All results below come from a machine-learned surrogate that estimates what the named method would give; none is a calculation or measurement. Some random noise has been added.

Surrogate r2SCAN predicts the work of separation (relaxed separated slabs minus the joined interface, per unit area, with the impurity on its preferred side) for Rh(111)/Sr-ended SrHfO3(101) (orthorhombic perovskite structure) with B at a dose of 5.3e14 cm^-2 between film and substrate (remark: not checked against measurements) to be 2.2 J/m².
In surrogate r2SCAN+rVV10, the relaxed work of separation (cost per unit area of detaching the film, with the impurity on the more favourable face) associated with an interface holding Mg at a coverage of 1/4 ML between Rh(001) and SiC(10-10) (4H structure) (remark: this method failed its lab check) is 3.6 J/m².
Note that the surrogate r2SCAN best-site segregation energy (interface minus semiconductor interior) for an extra Cr atom between lattice sites at the plane of contact between YNi and Si(001) (remark: an idealized interface) is about -2.0 eV.
Question: For the Al(001)/ReB2(10-10) (rhenium diboride structure) interface with 1.1e15 Zr atoms per square centimetre (remark: this method has passed no lab check, and failed one on pairs that react), what is the impurity-modified work of separation in surrogate r2SCAN+rVV10? Answer: about 3.6 J/m2.
